Q: What does ML-r2SCAN give for the barium calcium scandium oxide BaCa₂Sc₂O₉ [Cmc2₁]?
A: The hole effective mass m_h* is 3.7 m₀.

Q: What does ML-r2SCAN+rVV10 give for V₃Ba₄S₆O₁₆ [Pnma]?
A: The modulus of rigidity (G) is 30.4 GPa.

Q: What does ML-r2SCAN give for Y₂IrPtIn₄ intermetallic [Amm2]?
A: The Drude plasma frequency is 3.99 eV.

Q: What does ML-r2SCAN give for Ca₈Pt₂Bi intermetallic [C2/m]?
A: The estimated energy band gap is 0.00 eV.